Estimates from a network trained on simulations for possibly hypothetical materials (not simulated directly).

ML-r²SCAN+U gives the (100) face of Bi<sub>2</sub>Mg<sub>8</sub>O<sub>11</sub> (#2) (from the bulk band edges) an E<sub>vac</sub> − E<sub>VBM</sub> of 4.46 eV.
ML-DFT-r2SCAN predicts that Gd3Co4Ge4 (I-43m) has a shear elastic modulus of 60 GPa.
ML-DFT-r2SCAN predicts that CaCeNb2O8 (C2) (temperature: 300) has an average LTC at 300 K excluding isotope scattering, from r2SCAN Boltzmann transport calculations of 2.52 W m⁻¹ K⁻¹.
ML-HSE06 + SOC predicts that the Al<sub>0.625</sub>In<sub>0.375</sub>As–AlAs heterointerface on a (110) InP substrate (remark: this method failed a lab check) has a conduction band lineup (second layer measured from the first layer) of 0.10 eV.
ML-DFT-r2SCAN predicts that BaTi<sub>2</sub>Al<sub>6</sub>Zn<sub>2</sub> (#123) has a ΔH<sub>f</sub> of -0.29 eV per atom.
ML-r²SCAN+rVV10 with HSE06 band edges gives TiS<sub>3</sub> monolayer contacted by NiSi<sub>2</sub>(111) (remark: this method failed a lab check) a Φ<sub>Bn</sub> of 0.21 eV.
ML-DFT-r2SCAN gives AcYCrN<sub>3</sub> (#160) an estimated band gap of 0.07 eV.
ML-DFT-r2SCAN predicts that an YTi/a-Al<sub>2</sub>O<sub>3</sub> stack (remark: a learned potential made the glass) has a rigid work of separation of 3.78 J/m².
ML-r²SCAN+U gives K<sub>6</sub>PuO<sub>6</sub> (#148) an estimated band gap of 1.47 eV.
ML-DFT-r2SCAN predicts that Sc<sub>2</sub>InN<sub>2</sub> (#71) has a bulk modulus K of 118 GPa.
ML-DFT-HSE06 gives a vacant silicon site (Va<sub>Si</sub>) in Ba<sub>4</sub>Si<sub>4</sub>O<sub>11</sub> (#157) (remark: further charges may be stable) an acceptor level (-1/0) above E<sub>v</sub> of 1.53 eV.
ML-r²SCAN+rVV10 predicts that the (11-20) face of InAl<sub>2</sub>As<sub>3</sub> (#156) has an E<sub>vac</sub> − E<sub>VBM</sub> of 5.43 eV.